Values estimated by a neural network

Task: estimate the ML-r²SCAN+rVV10 result for the Ag(111)/α-In₂Se₃ monolayer (tetrahedral In down) junction.
Answer: W_ad (unrelaxed) 0.55 J/m2

Q: What does ML-r²SCAN+rVV10 give for the Sn(101)/GeS monolayer junction?
A: The W_ad (unrelaxed) is 0.46 J/m2.

Q: What does ML-r²SCAN+rVV10 give for the W(110)/TiS₃ monolayer junction?
A: The W_ad (unrelaxed) is 5.43 J/m2.

Task: estimate the ML-r²SCAN+rVV10 result for the Ru(0001)/PdSe₂ monolayer junction.
Answer: W_ad (unrelaxed) 3.44 J/m2

Q: What does ML-r²SCAN+rVV10 give for the Zn(101̄0)/PbI₂ monolayer junction?
A: The W_ad (unrelaxed) is 0.25 J/m2.

Q: What does ML-r²SCAN+rVV10 give for monolayer WSSe (S side down) on Ru(11-20)?
A: The W_ad (unrelaxed) is 1.80 J/m2.

Q: What does ML-r²SCAN+rVV10 give for the Cu(100)/GeSe monolayer junction?
A: The W_ad (unrelaxed) is 1.34 J/m2.

Q: What does ML-r²SCAN+rVV10 give for the ZrSiTe/TiS₃ monolayer junction?
A: The W_ad (unrelaxed) is 0.30 J/m2.

Task: estimate the ML-r²SCAN+rVV10 result for the IrTe₂/TiS₃ monolayer junction.
Answer: W_ad (unrelaxed) 0.33 J/m2

Q: What does ML-r²SCAN+rVV10 give for monolayer ZrS2 on TiTe2?
A: The W_ad (unrelaxed) is 0.26 J/m2.

Q: What does ML-r²SCAN+rVV10 give for the Pt(111)/ZrS₃ monolayer junction?
A: The W_ad (unrelaxed) is 1.41 J/m2.

Task: estimate the ML-r²SCAN+rVV10 result for the Ni(111)/SnSe monolayer junction.
Answer: W_ad (unrelaxed) 1.70 J/m2